Ba2CuTeO6 in I4/m by ML-DFT-HSE06 → magnetisation μ_0M 0.000 T
Ba2Ho2O7 in Imma by ML-DFT-r2SCAN → integrated intensity of the strongest infrared absorption band 1172 km/mol
Mg5TeS4 in I-4m2 by ML-r2SCAN+rVV10 → splitting between the lowest and second-lowest conduction bands 0.69 eV
LiPTeO5 in P-1 by ML-DFT-r2SCAN → universal anisotropy factor A_U 1.92